Formula	Space group	System	Method	Formation energy E_f [eV]
BClO7Tm4	P21/c	neutral O monovacancy, O-rich	ML-DFT-r2SCAN	6.56
CaAl9HfO15(BO3)	P63/m	neutral O vacancy, O-rich	ML-DFT-r2SCAN	6.84
N2Nd4Se3	C2/c	neutral Nd monovacancy, Nd-rich	ML-DFT-r2SCAN	7.28
GeMnTa	Pnma	neutral Ge monovacancy, Ge-rich	ML-DFT-r2SCAN	2.83
BeCu2GeS2Te2	P1	neutral S monovacancy, S-rich	ML-DFT-r2SCAN	2.43
As2CaMg2O8	R-3	neutral O monovacancy, O-rich	ML-DFT-r2SCAN	2.43
LaTaO4	P2/c	neutral O vacancy, O-rich	ML-DFT-r2SCAN	6.28
SiO2 (silicon dioxide)	P3221	neutral O monovacancy, O-rich	ML-r²SCAN+U	5.77
As3CuOSm2	Pnma	neutral O monovacancy, O-rich	ML-DFT-r2SCAN	5.86
In2NbO5	Pnma	neutral O monovacancy, O-rich	ML-DFT-r2SCAN	3.68
Ge3La4Pd	Pmm2	neutral Pd monovacancy, Pd-rich	ML-DFT-r2SCAN	1.83
In3MgPd	P-1	neutral In monovacancy, In-rich	ML-r²SCAN+rVV10	0.60
BiPSe3	Pna21	neutral Se monovacancy, Se-rich	ML-DFT-r2SCAN	1.03
CoMg2O6Rh	R3	neutral O monovacancy, O-rich	ML-DFT-r2SCAN	2.50
GeSe4Te4W4	F-43m	neutral W monovacancy, W-rich	ML-DFT-r2SCAN	1.60
CrNbO5	P4/nmm	neutral O monovacancy, O-rich	ML-DFT-r2SCAN	2.02
DyH2NY	C2/c	neutral N monovacancy, N-rich	ML-DFT-r2SCAN	4.19
O12PaRb2U3	Amm2	neutral O monovacancy, O-rich	ML-DFT-r2SCAN	3.71
N3NpSr2	C2/m	neutral N monovacancy, N-rich	ML-DFT-r2SCAN	2.60
Ag2MgPt5	I4/mmm	neutral Mg monovacancy, Mg-rich	ML-DFT-r2SCAN	3.24
CrLi8O6	P63cm	neutral Li monovacancy, Li-rich	ML-DFT-r2SCAN	2.88
AgAu4Bi	P6/mmm	neutral Ag monovacancy, Ag-rich	ML-DFT-r2SCAN	0.24
Ag2LaO4	Pm-3m	neutral O monovacancy, O-rich	ML-DFT-r2SCAN	0.93
GaGe2Na5	P21/m	neutral Ge monovacancy, Ge-rich	ML-DFT-r2SCAN	1.60
AcRu4Th3	Pm	neutral Ac monovacancy, Ac-rich	ML-DFT-r2SCAN	2.61
Au2Mg4O3	P-3m1	neutral O monovacancy, O-rich	ML-DFT-r2SCAN	5.32
Ba13Nb16O48	P4/mmm	neutral O monovacancy, O-rich	ML-DFT-r2SCAN	6.46
AsInLa3	Pm-3m	neutral As monovacancy, As-rich	ML-r²SCAN+rVV10	4.59
Ge3La2N2Se5Y3	Pm	neutral Se monovacancy, Se-rich	ML-r²SCAN+rVV10	3.41
CaNV2	Cmmm	neutral N monovacancy, N-rich	ML-DFT-r2SCAN	4.33
Rh6WZn5	Cmmm	neutral W monovacancy, W-rich	ML-DFT-r2SCAN	2.41
Be7FeSi9Sr7	P4/mmm	neutral Si monovacancy, Si-rich	ML-DFT-r2SCAN	1.57